# A fitted model's guesses for known or invented materials (not calculations)

Task: estimate the ML-r²SCAN with HSE06's shift result for glassy Ta14Ti11.7Zn4.6Si2.3O67.5 (remark: a learned potential made the glass; this method failed a lab check).
Answer: predicted optical band gap (Tauc) 4.32 eV

Q: What does ML-r²SCAN with HSE06's shift give for amorphous Si63N18Y10B9 oxynitride with 14% N (remark: a learned potential made the glass; this method failed a lab check)?
A: The predicted optical band gap (Tauc) is 5.30 eV.

Q: What does ML-r²SCAN with HSE06's shift give for glassy Si23.5B18.5O24.4N33.6 (remark: a learned potential made the glass; this method failed a lab check)?
A: The predicted optical band gap (Tauc) is 4.80 eV.

Task: estimate the ML-r²SCAN with HSE06's shift result for glassy P-doped MgO (12 cation % P) (remark: a learned potential made the glass; this method failed a lab check).
Answer: predicted optical band gap (Tauc) 4.73 eV

Task: estimate the ML-r²SCAN with HSE06's shift result for glassy germanium-antimony-sulfur (21 at.% Ge, 46 at.% Sb and 33 at.% S) (remark: a learned potential made the glass; this method failed a lab check).
Answer: predicted optical band gap (Tauc) 0.40 eV

Task: estimate the ML-r²SCAN with HSE06's shift result for glassy gallium-silicon-arsenic-tellurium (6 at.% Ga, 21 at.% Si, 23 at.% As and 50 at.% Te) (remark: a learned potential made the glass; this method failed a lab check).
Answer: predicted optical band gap (Tauc) 0.97 eV

Q: What does ML-r²SCAN with HSE06's shift give for amorphous Hf70Ti14Si8Co8 oxide (remark: a learned potential made the glass; this method failed a lab check)?
A: The predicted optical band gap (Tauc) is 4.30 eV.

Task: estimate the ML-r²SCAN with HSE06's shift result for glassy W19.1Hf4.3Si3.5O73 (remark: a learned potential made the glass; this method failed a lab check).
Answer: predicted optical band gap (Tauc) 4.15 eV

Task: estimate the ML-r²SCAN with HSE06's shift result for amorphous Si80Y20 oxide (remark: a learned potential made the glass; this method failed a lab check).
Answer: predicted optical band gap (Tauc) 6.65 eV

Q: What does ML-r²SCAN with HSE06's shift give for amorphous W–Ga–Ge–O (15.6 at.% W, 7.3 at.% Ga, 6.5 at.% Ge and 70.6 at.% O) (remark: a learned potential made the glass; this method failed a lab check)?
A: The predicted optical band gap (Tauc) is 4.29 eV.

Q: What does ML-r²SCAN with HSE06's shift give for amorphous Si95Al5 oxynitride with 22% N (remark: a learned potential made the glass; this method failed a lab check)?
A: The predicted optical band gap (Tauc) is 5.82 eV.

Task: estimate the ML-r²SCAN with HSE06's shift result for amorphous Si27Ge9Te64 (remark: a learned potential made the glass; this method failed a lab check).
Answer: predicted optical band gap (Tauc) 1.00 eV

Task: estimate the ML-r²SCAN with HSE06's shift result for amorphous Si90Sc10 oxynitride with 77% N (remark: a learned potential made the glass; this method failed a lab check).
Answer: predicted optical band gap (Tauc) 4.28 eV

Q: What does ML-r²SCAN with HSE06's shift give for amorphous Bi44S34Pb22 oxide (remark: a learned potential made the glass; this method failed a lab check)?
A: The predicted optical band gap (Tauc) is 3.99 eV.

Q: What does ML-r²SCAN with HSE06's shift give for glassy Si25.7Sn5.5Y4.3Zn3.5O38.4N22.6 (remark: a learned potential made the glass; this method failed a lab check)?
A: The predicted optical band gap (Tauc) is 3.95 eV.

Q: What does ML-r²SCAN with HSE06's shift give for glassy Si33.6Zn5.5O37.1N23.7 (remark: a learned potential made the glass; this method failed a lab check)?
A: The predicted optical band gap (Tauc) is 4.67 eV.

Task: estimate the ML-r²SCAN with HSE06's shift result for glassy Ta19.1P7.5Hf2.3O71.1 (remark: a learned potential made the glass; this method failed a lab check).
Answer: predicted optical band gap (Tauc) 4.79 eV

Task: estimate the ML-r²SCAN with HSE06's shift result for amorphous Te77Fe23 oxide (remark: a learned potential made the glass; this method failed a lab check).
Answer: predicted optical band gap (Tauc) 3.49 eV

Q: What does ML-r²SCAN with HSE06's shift give for glassy Zr/Ta-doped In2O3 (8 cation % Zr and 8 cation % Ta) (remark: a learned potential made the glass; this method failed a lab check)?
A: The predicted optical band gap (Tauc) is 2.69 eV.

Task: estimate the ML-r²SCAN with HSE06's shift result for glassy Zn12.7W10.4P9.4O67.5 (remark: a learned potential made the glass; this method failed a lab check).
Answer: predicted optical band gap (Tauc) 4.44 eV

Q: What does ML-r²SCAN with HSE06's shift give for amorphous Sn13Ga9Te78 (remark: a learned potential made the glass; this method failed a lab check)?
A: The predicted optical band gap (Tauc) is 0.40 eV.

Q: What does ML-r²SCAN with HSE06's shift give for glassy Ge20.1B8.6Al7.2O64 (remark: a learned potential made the glass; this method failed a lab check)?
A: The predicted optical band gap (Tauc) is 5.03 eV.

Q: What does ML-r²SCAN with HSE06's shift give for glassy Al20.3Ti12.7P3.3O63.8 (remark: a learned potential made the glass; this method failed a lab check)?
A: The predicted optical band gap (Tauc) is 4.31 eV.

Q: What does ML-r²SCAN with HSE06's shift give for glassy germanium-arsenic-tellurium-sulfur (28 at.% Ge, 13 at.% As, 20 at.% Te and 39 at.% S) (remark: a learned potential made the glass; this method failed a lab check)?
A: The predicted optical band gap (Tauc) is 1.10 eV.